Surrogate-model predictions

Pt (111)/Pd2Si (10−11) / ML-predicted r2SCAN+rVV10 (remark: this method has passed no lab check, and failed one on pairs that react) / interfacial work of separation: 3.36 J/m²
Ga (100) [Cmce] deposited on YbIn (111) [Pm-3m] / ML-predicted r2SCAN+rVV10 / interfacial work of separation: 1.79 J/m²
Ga (010)/W5Si3 (101) / ML-predicted r2SCAN+rVV10 (remark: this method has passed no lab check, and failed one on pairs that react) / interfacial work of separation: 2.97 J/m²
BiOI (001) [P4/nmm] deposited on GeO2 (100) [P4_2/mnm] / ML-predicted r2SCAN+rVV10 / interfacial work of separation: 0.17 J/m²
LaTe (100) [Fm-3m] deposited on Co (0001) [P6_3/mmc] / ML-predicted r2SCAN+rVV10 / interfacial work of separation: 1.99 J/m²
TiIr3 (100) [Pm-3m] deposited on AlInAs2 (001) [P-4m2] [zincblende (100)] / ML-predicted r2SCAN+rVV10 (remark: this method failed a lab check: work of separation) / interfacial work of separation: 2.61 J/m²
FeNi3 (110) [Pm-3m] deposited on Nb5Se4 (100) [I4/m] / ML-predicted r2SCAN+rVV10 / interfacial work of separation: 2.44 J/m²
CuInTe2 (110) [I-42d] deposited on SiC (110) [F-43m] / ML-predicted r2SCAN+rVV10 / interfacial work of separation: 1.44 J/m²
P4/mmm Sr2Nb5O9(001) on Fm-3m Co2FeAl(100) / ML-predicted r2SCAN+rVV10 / interfacial work of separation: 3.13 J/m²
Nb2Se3 (10-1) [P2_1/m] deposited on LaInO3 (001) [Pnma] / ML-predicted r2SCAN+rVV10 (remark: this method failed a lab check: work of separation) / interfacial work of separation: 0.79 J/m²
I41/amd LuVO4(100) on Pmn21 Cu2ZnSiS4(010) / ML-predicted r2SCAN+rVV10 / interfacial work of separation: 0.81 J/m²
Immm V3B4(001) on P3121 BaZnO2(01-12) / ML-predicted r2SCAN+rVV10 (remark: this method failed a lab check: work of separation) / interfacial work of separation: 2.3 J/m²
RuAl (100) [Pm-3m] deposited on ThRh3 (110) [Pm-3m] / ML-predicted r2SCAN+rVV10 / interfacial work of separation: 5.06 J/m²
TbZn (110) [Pm-3m] deposited on TiO2 (101) [P4_2/mnm] / ML-predicted r2SCAN+rVV10 (remark: this method failed a lab check: work of separation) / interfacial work of separation: 2.32 J/m²
P-3m1 SiTe2(0001) on Fm-3m BaSe(100) / ML-predicted r2SCAN+rVV10 (remark: this method failed a lab check: work of separation) / interfacial work of separation: 0.44 J/m²
Fm-3m Rb2S(111) on R-3m SrCN2(01-12) / ML-predicted r2SCAN+rVV10 / interfacial work of separation: 0.27 J/m²